According to ML-r2SCAN with HSE06 band edges, La vacancy in La2Al7Tl7Sb8As8 (space group Pmma) (in the growth that favours it most) (remark: further charges may be stable) has an energy of defect formation with the Fermi level at the gap centre of 1.08 eV.
At the ML-r2SCAN+rVV10 with HSE06 band edges level, a CuPd(110)/monazite-structured LaPO₄(010) stack shows a Schottky barrier height for electrons of 3.98 eV.
At the ML-r2SCAN level, AuZnSb (space group R3m, no. 160) shows an enthalpy of formation of -0.06 eV/atom.
At the ML-r2SCAN level, glassy silicon aluminum oxynitride (Al/(Si+Al) = 0.41, N/(N+O) = 0.29) (remark: a learned potential made the glass) shows a predicted band gap including tail states of 3.66 eV.
According to ML-r2SCAN+rVV10, R-3c Ba3W2O9(01-12) on I4/mmm TiAl3(112) (remark: this method failed a lab check) has a work of separation W_sep of 1.13 J/m^2.
According to ML-r2SCAN and HSE06, Li₃ScF₆ (space group P3̄c1, no. 165) has a static k value of 8.9.
According to ML-HSE06 with spin–orbit coupling, a CdₓMg₁₋ₓTe (x = 0.25)/CdSe₁₋ₓTeₓ (x = 0.4375) heterostructure grown on CdTe(001) (remark: this method failed a lab check) has a valence band offset of Cd₀.₂₅Mg₀.₇₅Te with respect to CdSe₀.₅₆₂₅Te₀.₄₃₇₅ of -0.26 eV.
According to ML-r2SCAN+rVV10, K₆NiC₈ (space group P312, no. 149) has a predicted band gap of 1.53 eV.
According to ML-r2SCAN with HSE06 band edges, Al(Hf) in Hf₃TiO₈ (space group P1̄, no. 2) (growth conditions giving the lowest defect formation energy) (remark: further charges may be stable) has an energy of defect formation with the Fermi level at the gap centre of 1.26 eV.
According to ML-r2SCAN, CaCd₃O₄ (space group P4̄b2, no. 117) has an enthalpy of formation of -1.67 eV/atom.
According to ML-r2SCAN+U and HSE06, Mg₄ZnCoTi₄O₁₄ (space group P4̄, no. 81) has an electronic part of the relative permittivity (ε_el) of 4.14.
According to ML-r2SCAN, HfTiFe₂Ir₂Al₂ (space group P4̄m2, no. 115) (evaluated at temperature T = 300 K) has an isotopically pure lattice thermal conductivity of 20.3 W m⁻¹ K⁻¹.
At the ML-r2SCAN+rVV10 level, Fm-3m Cu(100) on I4/mmm BaO2(110) (remark: this method failed a lab check) shows a work of separation W_sep of 1.01 J/m^2.
According to ML-r2SCAN, a (001) slab of Zr₆TeN₂ (space group Pnnm, no. 58) has a workfunction of 3.20 eV.
At the ML-r2SCAN level, amorphous Co52Sr48 oxide (remark: a learned potential made the glass) shows a static k value of 12.8.
According to ML-r2SCAN+rVV10, amorphous Al69Hf31 oxide (remark: a learned potential made the glass) has a density ρ of 5.60 g cm⁻³.